Q: What does ML-r2SCAN+U give for the lanthanum gallium chromium oxide LaGaCr₂O₆ in R3?
A: The hole mass is 5.4 m_e.

Q: What does ML-r2SCAN+rVV10 give for FeAgTeCl6 in P-1?
A: The hole mass is 5.7 m_e.

Q: What does ML-r2SCAN+rVV10 give for Ra₃Sn₂O₅S₂ in I4/mmm?
A: The hole mass is 1.34 m_e.

Q: What does ML-HSE06 with spin-orbit coupling where it matters, averaged at 300 K, over all directions give for ordered LaSb₀.₁₂₅As₀.₈₇₅ in F-43m?
A: The mean hole mass in HSE06 is 0.43 mₑ.

Q: What does ML-r2SCAN+rVV10 give for ordered Rb₀.₂₅Na₀.₇₅CaCl₃ in Im-3?
A: The hole mass is 5.4 m_e.

Task: estimate the ML-r2SCAN+rVV10 result for the rubidium potassium yttrium chloride Rb₂KYCl₆ in P2₁/c.
Answer: hole mass 16.5 m_e

Q: What does ML-r2SCAN give for NbAsO4 in Pnna?
A: The hole mass is 3.3 m_e.

Task: estimate the ML-r2SCAN+rVV10 result for the potassium palladium tin sulfide K₄PdSn₂S₈ in P-1.
Answer: hole mass 3.6 m_e